Estimates, from a fitted model

For each compound: ML-estimated enthalpy of formation [eV/atom]; ML-estimated atomic volume [Å³]; ML-estimated shear modulus [GPa]
Ta5O9 = -2.8, 11.7, 100
ScKCl4 = -2.4, 28, 9
Si2Ga = 0.00, 18.5, 44
AgBe26Ca2 = -0.06, 10.1, 100